monolayer Sb2Te3 on Pb(111) by ML-r2SCAN+rVV10 with HSE06 band edges (remark: this method failed a lab check) -> n-SBH -0.3 eV
Pd(111)/monolayer α-In2Se3 (tetrahedral In down) by ML-r2SCAN+rVV10 with HSE06 band edges (remark: this method failed a lab check) -> n-SBH 0.6 eV
Re(10-10)/monolayer ZrNCl by ML-r2SCAN+rVV10 with HSE06 band edges (remark: this method failed a lab check) -> n-SBH 0.1 eV
Tl(0001)/monolayer antimonene by ML-r2SCAN+rVV10 with HSE06 band edges (remark: this method failed a lab check) -> n-SBH 0.6 eV
RhTe2/monolayer WSe2 by ML-r2SCAN+rVV10 with HSE06 band edges (remark: this method failed a lab check) -> n-SBH 1.3 eV
TiN(100)/monolayer PtSe2 by ML-r2SCAN+rVV10 with HSE06 band edges (remark: this method failed a lab check) -> n-SBH 0.5 eV
monolayer Bi2Se3 on Pd(100) by ML-r2SCAN+rVV10 with HSE06 band edges (remark: this method failed a lab check) -> n-SBH -0.5 eV
Mg(10-10)/monolayer SnO by ML-r2SCAN+rVV10 with HSE06 band edges (remark: this method failed a lab check) -> n-SBH 1.5 eV
PtTe/monolayer Bi2Te3 by ML-r2SCAN+rVV10 with HSE06 band edges (remark: this method failed a lab check) -> n-SBH -0.3 eV
monolayer MoSSe (S side down) on Ti(0001) by ML-r2SCAN+rVV10 with HSE06 band edges (remark: this method failed a lab check) -> n-SBH 0.8 eV
monolayer GaSe on V(110) by ML-r2SCAN+rVV10 with HSE06 band edges (remark: this method failed a lab check) -> n-SBH 1.5 eV
Sb(01-12)/monolayer BiOI by ML-r2SCAN+rVV10 with HSE06 band edges (remark: this method failed a lab check) -> n-SBH -0.3 eV
monolayer PtSe2 on Zn(0001) by ML-r2SCAN+rVV10 with HSE06 band edges (remark: this method failed a lab check) -> n-SBH 0.6 eV
Cd(0001)/monolayer ZrS3 by ML-r2SCAN+rVV10 with HSE06 band edges (remark: this method failed a lab check) -> n-SBH 0.0 eV
Tl(0001)/monolayer MoTe2 by ML-r2SCAN+rVV10 with HSE06 band edges (remark: this method failed a lab check) -> n-SBH 0.4 eV
monolayer MoSSe (Se side down) on IrO2(110) by ML-r2SCAN+rVV10 with HSE06 band edges (remark: this method failed a lab check) -> n-SBH 1.7 eV